{"compound": "bilayer MnBr2", "method": "ML-r²SCAN+rVV10", "remark": "this method failed a lab check", "work of separation [J/m²]": 0.195}
{"compound": "bilayer CrOsSe₄", "method": "ML-r²SCAN+rVV10", "remark": "this method failed a lab check", "work of separation [J/m²]": 0.393}
{"compound": "bilayer ZnI₂", "method": "ML-r²SCAN+rVV10", "remark": "this method failed a lab check", "work of separation [J/m²]": 0.189}
{"compound": "bilayer BiS", "method": "ML-r²SCAN+rVV10", "remark": "this method failed a lab check", "work of separation [J/m²]": 0.358}